Estimates from a network trained on simulations for materials that may not exist (not calculations)

With ML-r2SCAN meta-GGA, we obtain for Pt4SrSi4 (space group I4/m) a shear modulus of 47.6 GPa.